# Output of a DFT surrogate for known or invented materials (not simulated directly)

With ML-r2SCAN+rVV10 shifted to the HSE06 gap, we obtain for K10H2Ag4O8 (P21/c) a refractive index at 589 nm of 1.96. Calculations on NaY(NH2)4 (No. 203) with ML-r2SCAN shifted to the HSE06 gap yield a refractive index at 589 nm of 1.67. With ML-r2SCAN+rVV10 shifted to the HSE06 gap, we obtain for Sn21H16O (No. 2) a refractive index at 589 nm of 3.99. With ML-r2SCAN shifted to the HSE06 gap, we obtain for Zr6Al2In3N13 (No. 36) a refractive index at 589 nm of 2.85. With ML-r2SCAN+U shifted to the HSE06 gap, we obtain for MgSi6NiWO18 (No. 139) a refractive index at 589 nm of 1.87. Calculations on CsPtTeO6 (P312) with ML-r2SCAN shifted to the HSE06 gap yield a refractive index at 589 nm of 1.95. Calculations on KMgYCl6 (No. 163) with ML-r2SCAN+U+rVV10 shifted to the HSE06 gap yield a refractive index at 589 nm of 1.67. With ML-r2SCAN+rVV10 shifted to the HSE06 gap, we obtain for Cs2PaI5F (R3m) a refractive index at 589 nm of 1.85. With ML-r2SCAN shifted to the HSE06 gap, we obtain for Li(H2)2 (No. 70) a refractive index at 589 nm of 1.68. Calculations on Ba2AuAsO6 (No. 139) with ML-r2SCAN shifted to the HSE06 gap yield a refractive index at 589 nm of 2.56. With ML-r2SCAN+U shifted to the HSE06 gap, we obtain for LiMn2P5O16 (No. 7) a refractive index at 589 nm of 1.75. Calculations on C3H10IN3Se (No. 2) with ML-r2SCAN+rVV10 shifted to the HSE06 gap yield a refractive index at 589 nm of 1.89. Calculations on Cd2ScSbO6 (No. 14) with ML-r2SCAN shifted to the HSE06 gap with spin–orbit coupling yield a refractive index at 589 nm of 2.10. With ML-r2SCAN+rVV10 shifted to the HSE06 gap, we obtain for MgIn3GePb4I11 (No. 1) a refractive index at 589 nm of 3.05. With ML-r2SCAN shifted to the HSE06 gap, we obtain for KMg2AlS4 (I-42m) a refractive index at 589 nm of 2.04. With ML-r2SCAN shifted to the HSE06 gap, we obtain for BaPbPa2O8 (No. 12) a refractive index at 589 nm of 2.15.